Values estimated by a neural network for known or invented materials.

According to ML-HSE, Sc on the N site in ordered Sc$_{0.8}$Ga$_{0.2}$N (I4/m) (remark: further charges may be stable) has a transition level above valence band (+1/0) of 1.6 eV.

According to ML-DD-RSH-CAM, Hf on Zn's site in Zn2V2O7 (C2/c) (remark: further charges may be stable) has a transition level above valence band (+1/0) of 4.1 eV.

According to ML-r²SCAN+rVV10 with HSE06 band edges, Br on S's site in KAgS (Pnma) (remark: further charges may be stable) has a transition level above valence band (+1/0) of 2.0 eV.

According to ML-r²SCAN+rVV10 with HSE06 band edges, a vacant P site in MgP$_8$Te (P2$_1$/m) (remark: further charges may be stable) has a transition level above valence band (+1/0) of 0.2 eV.

According to ML-DD-RSH-CAM, interstitial Bi in La7BiO12 (P3m1) (remark: further charges may be stable) has a transition level above valence band (+1/0) of 3.2 eV.

At the ML-DD-RSH-CAM level, Sb vacancy in Sc3Au3Sb4 (I-43d) (remark: further charges may be stable) shows a transition level above valence band (+1/0) of 0.6 eV.

According to ML-HSE, a Li interstitial defect in alphaII-vanadium oxyphosphate (remark: further charges may be stable) has a transition level above valence band (+1/0) of 2.1 eV.

At the ML-r²SCAN with HSE06 band edges level, a substitutional Ba impurity at the K site in AgK$_2$F$_3$ (Immm) (remark: further charges may be stable) shows a transition level above valence band (+1/0) of 3.5 eV.

According to ML-r²SCAN with HSE06 band edges, a substitutional Si impurity at the N site in Zr$_3$N$_4$ (trizirconium tetranitride) (Pnma) (remark: further charges may be stable) has a transition level above valence band (+1/0) of 1.7 eV.

At the ML-HSE level, N vacancy in Zn4P6N12S (I-43m) (remark: further charges may be stable) shows a transition level above valence band (+1/0) of 2.9 eV.

At the ML-r²SCAN with HSE06 band edges level, a substitutional F impurity at the S site in VK$_3$O$_3$S (P2$_1$/m) (remark: further charges may be stable) shows a transition level above valence band (+1/0) of 2.9 eV.

At the ML-r²SCAN with HSE06 band edges level, Sn on As's site in AuAsO4 (C2/c) (remark: further charges may be stable) shows a transition level above valence band (+1/0) of 0.6 eV.

According to ML-HSE, F on Te's site in GeSiTeSe3 (P1) (remark: further charges may be stable) has a transition level above valence band (+1/0) of 0.9 eV.

According to ML-r²SCAN+rVV10 with HSE06 band edges, a substitutional F impurity at the Te site in B1 magnesium telluride (remark: further charges may be stable) has a transition level above valence band (+1/0) of 1.3 eV.

At the ML-r²SCAN+rVV10 with HSE06 band edges level, a substitutional Nb impurity at the W site in W$_3$S$_2$Se$_4$ (P$\bar{6}$m2) (remark: further charges may be stable) shows a transition level above valence band (+1/0) of 0.0 eV.

According to ML-r²SCAN with HSE06 band edges, a substitutional Sn impurity at the In site in InSc$_3$S$_6$ (R3) (remark: further charges may be stable) has a transition level above valence band (+1/0) of 1.7 eV.